Mg3N8W2Zn3 [Cm], T/K = 300 by ML-DFT-r2SCAN => frequency below which phonons contribute 90% of κL 133 cm^-1